Neural-network predictions for real and hypothetical materials.

Within ML-DFT-r2SCAN, Sr3Mg4P2 (P-62m) is found to have a Debye temperature of 307 K.

Ag4La11Si2Y2 (I4/mmm, No. 139) was studied in ML-DFT-r2SCAN, where its Debye temperature equals 172 K.

AgAs3O12Ti2 (R-3c, No. 167) was studied in ML-DFT-r2SCAN, where its Debye temperature equals 461 K.

ordered YSn0.5Si0.5 (P4/mmm, No. 123) was studied in ML-DFT-r2SCAN, where its Debye temperature equals 290 K.

Cl3HSr2 (Ibam, No. 72) was studied in ML-DFT-r2SCAN, where its Debye temperature equals 264 K.

BeCCaFe (Cm, No. 8) was studied in ML-DFT-r2SCAN, where its Debye temperature equals 492 K.

Within ML-DFT-r2SCAN, N4Y3Zn (Immm, No. 71) is found to have a Debye temperature of 552 K.

Within ML-DFT-r2SCAN, Hf2BeCo3 (R-3m) is found to have a Debye temperature of 355 K.

ScTi12MnAl2Sb4 (R3m) was studied in ML-DFT-r2SCAN, where its Debye temperature equals 412 K.

Bi2Ru3Pd (Cmmm) was studied in ML-DFT-r2SCAN, where its Debye temperature equals 230 K.

Cu2O4Th (Pbam, No. 55) was studied in ML-DFT-r2SCAN, where its Debye temperature equals 359 K.

Cr3NV (I4/mcm, No. 140) was studied in ML-DFT-r2SCAN, where its Debye temperature equals 642 K.

CaP2Pd8 (C2/m, No. 12) was studied in ML-DFT-r2SCAN, where its Debye temperature equals 286 K.

AsCa2CdSb (Cmc21, No. 36) was studied in ML-r2SCAN+rVV10, where its Debye temperature equals 271 K.

magnesium monohydride (Fm-3m, No. 225) was studied in ML-DFT-r2SCAN, where its Debye temperature equals 703 K.

Be2ClFe6 (Pmmn, No. 59) was studied in ML-DFT-r2SCAN, where its Debye temperature equals 426 K.